Output of a DFT surrogate for known or invented materials (not first-principles results)

With ML-r²SCAN with HSE06 band edges, we obtain for a Se vacancy defect (Vac_Se) in Cu₂Ga₂SeS₃ [#5] (Δμ at the growth limit of lowest defect ΔHf) (remark: further charges may be stable) an E_f(q = 0, EF = E_VBM) of 1.83 eV. With ML-r²SCAN with HSE06 band edges, we obtain for Se on As's site in RhSbAs [P21/c] (in the growth that favours it most) (remark: further charges may be stable) an E_f(q = 0, EF = E_VBM) of 0.54 eV. Calculations on substitutional Cl on the Se site (Cl_Se) in ullmannite-type BiIrSe (Δμ at the growth limit of lowest defect ΔHf) with ML-r²SCAN with HSE06 band edges (remark: further charges may be stable) yield an E_f(q = 0, EF = E_VBM) of 1.67 eV. Calculations on substitutional F on the S site (F_S) in IrPS [#198] (Δμ at the growth limit of lowest defect ΔHf) with ML-r²SCAN with HSE06 band edges (remark: further charges may be stable) yield an E_f(q = 0, EF = E_VBM) of 2.60 eV.